La4Sc12Au (P4/nmm) by ML-DFT (r2SCAN) -> states at the Fermi level 1.04 per eV per atom
RhPt7B3 (Cm) by ML-DFT (r2SCAN) -> states at the Fermi level 0.457 per eV per atom
CaGd2MgTePd3 (R3m) by ML-DFT (r2SCAN) -> states at the Fermi level 0.409 per eV per atom
ScMg2Zn2Sn2 (R-3m) by ML-DFT (r2SCAN) -> states at the Fermi level 0.276 per eV per atom